ML estimates for known or invented materials (not simulated directly).

[ML-r2SCAN] scandium niobate [P2/c]: valence-band density-of-states effective mass = 4.9 m0
[ML-r2SCAN] La2O16Te2W3 [C2/c]: vibrational part of the static dielectric constant = 12.6
[ML-r2SCAN] BaCa8Sr7W24 [Cm]: Im(ε) at 633 nm = 16.6
[ML-r2SCAN] CaYAg2 [P4/mmm]: negative ratio of transverse to axial strain = 0.320
[ML-r2SCAN] B2SbV5Zr2 [P4/mbm]: absorptive part ε2 of the interband dielectric function averaged from 800 to 2500 nm = 36.5
[ML-r2SCAN] GaMgRh2 [Fm-3m]: ε2 at 2 eV excluding the intraband (Drude) term = 16.0
[ML-r2SCAN] Be4C6F6O12Tl4 [P-1]: stiffness matrix element C66 = 13.4 GPa
[ML-r2SCAN] Hf2ZnAu3 [P63/mmc]: B/G = 2.87